A fitted model's guesses for real and hypothetical materials (not first-principles results):

We ran ML-r2SCAN+rVV10 with HSE06 band edges on a cubic Al(111) contact on cubic Cs2TeCl6(100), coincidence cell 3 (remark: this method failed a lab check) and found that its n-SBH is 1.1 eV.

When Ti4Sc7YS12 in P4/mmm is calculated with ML-DFT-r2SCAN, the α_V/3 at room temperature is 12 ppm/°C.

We ran ML-DFT-r2SCAN on MgRaSi in P4/nmm and found that its Drude plasma frequency is 1.1 eV.

When C4H7NO5 in P2_12_12_1 is calculated with ML-r2SCAN+rVV10, the modulus of rigidity is 10 GPa.

When V2Al2Li2Se11S3 in C2 is calculated with ML-r2SCAN+rVV10, the modulus of rigidity is 12 GPa.

When the β-Al0.25In0.25Ga1.5O3/β-Al1.25In0.5Ga0.25O3 heterojunction, (010) orientation, at the in-plane lattice constant of β-In0.25Ga1.75O3 is calculated with an ML model of a dielectric-dependent hybrid with spin–orbit coupling (remark: this method failed a lab check), the ΔE_c (β-Al1.25In0.5Ga0.25O3 relative to β-Al0.25In0.25Ga1.5O3) is 0.4 eV.

We ran ML-r2SCAN+rVV10 on the (101) surface of NaZr(GeO3)(AsO4) in P21 and found that its valence band maximum below the vacuum level is 6.8 eV.

When Zn5Y4Si6 in Cmc2_1 is calculated with ML-DFT-r2SCAN, the modulus of rigidity is 58 GPa.

When the (12-1) surface of RbCOCl3 in P21/c is calculated with ML-r2SCAN+rVV10, the surface energy σ is 0.2 J/m^2.

When the point defect Zr(S) in Zr3O8S in P2_1/c (under the most favorable growth conditions for the defect) is calculated with ML-r2SCAN with HSE06 band edges (remark: further charges may be stable), the formation energy (E_F = E_g/2) is 2.0 eV.

We ran ML-r2SCAN+rVV10 with HSE06 band edges on Fm-3m Au(100) on P4/nmm NaMgAs(001) (remark: this method failed a lab check) and found that its n-SBH is 0.8 eV.

We ran an ML model of a dielectric-dependent hybrid with spin–orbit coupling on NaTaO3/LaAl0.5In0.5O3 on PbZr0.25Sn0.75O3(001) (remark: this method failed a lab check) and found that its ΔE_v (NaTaO3 relative to LaAl0.5In0.5O3) is 0.1 eV.

When hafnium silicon bismuth oxynitride glass (Hf0.67Si0.17Bi0.16O1.543N0.251) is calculated with ML-r2SCAN with HSE06's shift (remark: a learned potential made the glass; this method failed a lab check), the predicted Tauc gap is 3.8 eV.

We ran ML-DFT-r2SCAN on Zn2Au7Ag in I4/mmm and found that its modulus of rigidity is 19 GPa.

When TiYGeN in P4/nmm is calculated with ML-DFT-r2SCAN, the Drude plasma frequency is 2.8 eV.

When a-SiO2/a-HfO2 (oxide layer: 75% Be + 25% Lu) is calculated with ML-DFT-r2SCAN (remark: a learned potential made the glass; this method failed a lab check; the HfO2 is largely crystalline), the V_t shift is -0.03 V.